Formula & Space group & Theory & Result \\
\hline
AuLa2Ni3Si4 & P-4m2 & ML-r2SCAN & plasma frequency 4.47 eV \\
BaGe2Zn & I4/mmm & ML-r2SCAN & plasma frequency 4.06 eV \\
Ge2HfLa & R-3m & ML-r2SCAN, from the Fermi surface & direction-averaged plasma frequency 3.61 eV \\
Nb2Rh5Si & I4/mmm & ML-r2SCAN & plasma frequency 3.91 eV \\
As2Ca3Zn4 & C2/m & ML-r2SCAN & plasma frequency 2.82 eV \\
Y3CoPd & Fmmm & ML-r2SCAN & plasma frequency 2.11 eV \\
Mn2Rh9Al & P4/mmm & ML-r2SCAN & plasma frequency 3.78 eV \\
BaCaMg2Si2 & P-3m1 & ML-r2SCAN & plasma frequency 1.47 eV \\
CoNi6Pt & Pm-3 & ML-r2SCAN & plasma frequency 5.41 eV \\
CaPU & I4/mmm & ML-r2SCAN+rVV10 & plasma frequency 2.07 eV \\
AsNbZr & I4/mmm & ML-r2SCAN & plasma frequency 4.11 eV \\
CuLa2Rh2 & Immm & ML-r2SCAN & plasma frequency 3.69 eV \\